## PbIn2Re2TeO14 (P3)
ML-r²SCAN+U+rVV10 results
predicted band gap including spin-orbit coupling: 3.29 eV

## FAgAu3 (Cmcm)
ML-r2SCAN results
predicted band gap including spin-orbit coupling: 0.00 eV